Estimates, from a fitted model

For the model, PdBaO2 gets an ML-estimated highest phonon frequency of 593 cm⁻¹.

For the model, Mg₂P₀.₁₈As₁.₈₂O₇ gets an ML-estimated highest phonon frequency of 1044 cm⁻¹.

For the model, AgBa₂IO₆ gets an ML-estimated highest phonon frequency of 866 cm⁻¹.

For the model, ordered CrSe₁.₅S₄.₅ gets an ML-estimated highest phonon frequency of 472 cm⁻¹.